ML estimates for real and hypothetical materials (not first-principles results):

- Bi3Pd3Sr2 in No. 71: ML-r2SCAN+rVV10 ΔH_f -0.7 eV/atom
- Al5Nb2Rh5 in No. 12: ML-r2SCAN ΔH_f -0.8 eV/atom
- K2PrS5Sb5Te5 in No. 12: ML-r2SCAN+rVV10 ΔH_f -0.7 eV/atom
- Ca2Ni4GaGe3 in P-4m2: ML-r2SCAN ΔH_f -0.5 eV/atom